Al3AgPa2 [P63/mmc, hexagonal] was studied in ML-r²SCAN, where its shear modulus equals 65 GPa.
Sc3GaIr2 [Pmc21, orthorhombic] was studied in ML-r²SCAN, where its shear modulus equals 41 GPa.
KMgPO4 (potassium magnesium phosphate) [P21/c, monoclinic] was studied in ML-r²SCAN, where its shear modulus equals 20 GPa.
RuNb [Pm-3m, cubic] was studied in ML-r²SCAN, where its shear modulus equals 49 GPa.